A fitted model's guesses for real and hypothetical materials:

When NaSbO3/Sr0.5Ca0.5Sn0.25Ti0.75O3 on CaTiO3(001) is calculated with an ML model of a dielectric-dependent hybrid+SOC (remark: this method failed a lab check), the conduction band offset ΔEc (positive if lower in NaSbO₃) is 1.1 eV. When KAlSn5 (P3121) is calculated with ML-r2SCAN+rVV10, the E_form is -0.1 eV per atom. We ran ML-r2SCAN+rVV10 on I4/mmm Ca4Bi2O(001) on R-3m CuInO2(01-12) (remark: this method failed a lab check) and found that its work of separation is 1.0 J/m2. We ran ML-r2SCAN with HSE06 band edges on ZnO(0001) contacted by HfNi₂Si₂ (remark: this method failed a lab check) and found that its Schottky barrier Φn is -1.0 eV.